These calculated values have been blurred a little, so none is exact

{"formula": "4H-SiC", "sg": "P63mc", "case": "Cl on C's site next to Ga on Si's site", "xc": "approximate HSE", "charge-state transition level (0/1-) under the CBM [eV]": 0.09}